Estimates for ideal, clean interfaces

formula & functional & separation work [J m-2] \\
\hline
hexagonal LaCu$_2$(0001) on top of AuCu3-type TmIn$_3$(111) & surrogate r2SCAN+rVV10 & 2.24 \\